C12H28O4Zr2Se4 (P-1) / ML-r2SCAN / E_g (r2SCAN, no SOC): 2.87 eV
ordered Mg0.75Cd0.25Br2 (R-3m) / ML-r2SCAN / E_g (r2SCAN, no SOC): 3.88 eV